amorphous Ti0.43Ge0.34Hf0.23O2 by ML-r²SCAN with HSE06's shift (remark: a learned potential made the glass; this method failed a lab check) -> estimated Eg (Tauc) 4.35 eV
AgIn3P2Se2 [P-4m2] by ML-r²SCAN -> lattice contribution to the thermal conductivity at 300 K (directional average, single isotope per element, r2SCAN + BTE) 1.80 W m-1 K-1
LaAlO3(11−20) (rhombohedral perovskite type)/Cd(0001) interface by ML-r²SCAN+rVV10 with HSE06 band edges -> Schottky barrier to the conduction band 1.25 eV
Rb3KMn2Br8 [P-3m1] by ML-r²SCAN+U+rVV10 -> estimated band gap 4.06 eV
Sr0.5Pb0.5Sn0.5Ti0.5O3/SrZrO3 heterojunction on a (001) LaAl0.5Y0.5O3 substrate by an ML model of a dielectric-dependent hybrid+SOC (remark: this method failed a lab check) -> valence band offset ΔEv (positive if lower in SrZrO3) 1.14 eV
ScFe6NiIr2O12 [C2/c] by ML-PBEsol+U -> static dielectric constant 16.0
zinc fluoride [P4_2/mnm], temperature: 300 by ML-r²SCAN -> lattice contribution to the thermal conductivity at 300 K (directional average, single isotope per element, r2SCAN + BTE) 8.1 W m-1 K-1
YZn/GaAs(001) Schottky junction by ML-r²SCAN -> areal energy density of the interface -1.40 J m-2
NiSi2/AlGaN2(0001) Schottky junction by ML-r²SCAN with HSE06 band edges (remark: this method failed a lab check) -> Schottky barrier to the conduction band 1.35 eV
Pd4Au4P [I4/mmm], (110) surface by ML-r²SCAN -> work function 5.04 eV
BaTi0.25Hf0.75O3/PbHf0.5Zr0.5O3 heterojunction on a (001) BiScO3 substrate by an ML model of a dielectric-dependent hybrid+SOC (remark: this method failed a lab check) -> conduction band offset ΔEc (positive if lower in BaHf0.75Ti0.25O3) -0.23 eV
TiPoO4 [Pnc2] by ML-HSE -> estimated band gap 3.69 eV